Rough figures, taken from calculations and perturbed at random

C in Fd-3m, Mn in interstitial configuration with charge 0, diamond-cubic, unpaired electrons: 1 by approximate r2SCAN (remark: If the spin changes on the way, to 3 unpaired electrons, the barrier in r2SCAN could be as low as 1.38 eV; If the spin changes on the way, to 3 unpaired electrons, the barrier in HSE06 could be as low as 0.82 eV) → long-range migration barrier (in all three dimensions) 2.21 eV
Ge in Fd-3m, Al migration by the interstitial mechanism, diamond-cubic, charge +1 by approximate r2SCAN → kinetic barrier to long-range diffusion (in all three dimensions) 1.26 eV
SiC, Fe in interstitial configuration carrying total charge 0, 4H, unpaired electrons: 2 by approximate r2SCAN → hopping barrier for long-range diffusion (within the (0 0 1) plane) 1.8 eV